Surrogate-model predictions

Q: What does ML-r2SCAN+rVV10 give for Fm-3m Ag(111) on Pm-3m RbGeI3(110) (remark: this method failed a lab check: work of separation)?
A: The separation work is 0.45 J/m2.

Q: What does ML-r2SCAN+rVV10 give for Pnma ZrGe(001) on C2221 Y3TaO7(010) (remark: this method failed a lab check: work of separation)?
A: The separation work is 1.42 J/m2.

Task: estimate the ML-r2SCAN+rVV10 result for hexagonal ZrB2(10-11) on cubic Laves phase YRh2(111).
Answer: separation work 3.55 J/m2

Q: What does ML-r2SCAN+rVV10 give for Fm-3m LaMg3(100) on C2/m TaTe2(20-1)?
A: The separation work is 1.48 J/m2.

Task: estimate the ML-r2SCAN+rVV10 result for Co(0001) on VSi2(11−21) (C40 structure) (remark: this method has passed no lab check, and failed one on pairs that react).
Answer: ideal work of separation (W_sep) 4.57 J/m2

Q: What does ML-r2SCAN+rVV10 give for orthorhombic RuB2(001) on rhombohedral Ti2O3(11-20)?
A: The separation work is 2.97 J/m2.

Task: estimate the ML-r2SCAN+rVV10 result for cubic CoAl(100) on cubic MgSe(100) (remark: this method failed a lab check: work of separation).
Answer: separation work 2.54 J/m2

Task: estimate the ML-r2SCAN+rVV10 result for cubic HfW2(111) on body-centered cubic Mo(111).
Answer: separation work 5.34 J/m2